# Predictions of a model fitted to DFT for known or invented materials

Ca₃La₃Mn₈Rh₈ (No. 129) by ML-r²SCAN -> Drude plasma energy ħΩ_p 1.99 eV
Cr3Ge6Mo5O24 (I41md), (100) surface, from the bulk band edges by ML-HSE -> ionization potential (IP) 6.33 eV
NH₄TlCl₄ (No. 88) by ML-r²SCAN+rVV10 -> conduction-band effective mass 0.60 m_e
CaPtRuP₂ (No. 119) by ML-r²SCAN -> Drude plasma energy ħΩ_p 3.67 eV
a-Be₀.₆Nb₀.₄O₁.₆/GaN interface by ML-r²SCAN with hybrid band edges (remark: a learned potential made the glass; this method failed a lab check) -> conduction-edge offset (Be₀.₆Nb₀.₄O₁.₆ relative to GaN) 1.17 eV
Cu₃Au(111) coating on ZnF₂(100) by ML-r²SCAN+rVV10 with HSE06 band edges -> n-SBH 1.51 eV
BaMg₂Ag (No. 225) by ML-r²SCAN -> G 12.0 GPa
CsAlSe₃ (No. 9) by ML-DD-RSH-CAM with spin-orbit coupling -> estimated band gap 3.77 eV
Ba₄Ag₂O₅ (No. 12) by ML-HSE -> estimated band gap 3.08 eV
Li2Zn14Ru7Br43Cl (P-31m) by ML-r²SCAN -> estimated band gap 1.38 eV
SrNdO(BO₃) (No. 62), (101) facet by ML-r²SCAN+rVV10 (remark: 4f levels left out) -> ionization potential (IP) 5.12 eV
amorphous Si67Zr33 by ML-r²SCAN+rVV10 (remark: a learned potential made the glass) -> formation energy per atom -0.34 eV per atom